Estimates, from a fitted model

Columns: ML-estimated Debye temperature [kelvins]; ML-estimated melting point [K]; ML-estimated Young's modulus E [GPa]
Mn₃Si₂S₆, 287 1317 61
Tb₃Re₇ (P6₃/mmc), 227 2564 158
Si₀.₀₃B₀.₉₇P (F-43m), 927 2259 346
Mg(MnGa)₆, 387 1181 144
Mg₂AlCo₂, 428 1173 122
BaAl₉Ni₂, 429 1345 126
TaCoSi, 477 2229 347
ScTlSi, 274 1321 103